## interface of In₀.₁₈₇₅Al₀.₁₂₅Ga₀.₆₈₇₅As with InGaP (In fraction 0.8125) on a (001) In₀.₄₃Ga₀.₅₇As substrate
ML-HSE06 + SOC results
remark: this method failed a lab check
hole barrier from the first layer into the second: 0.42 eV

## Cmcm Y3Ge4(001) on P-3m1 BaMg2Bi2(0001)
ML-r2SCAN+rVV10 with HSE06 band edges results
remark: this method failed a lab check
electron barrier: 0.49 eV

## glassy Ge₀.₀₄Sb₀.₀₅Se₀.₇₇S₀.₁₄
ML-HSE06 results
remark: a learned potential made the glass
estimated gap without tail states: 2.14 eV

## CdF₂·2H₂O (P4₂/nmc, No. 137)
ML-r2SCAN and HSE06 results
static permittivity: 6.27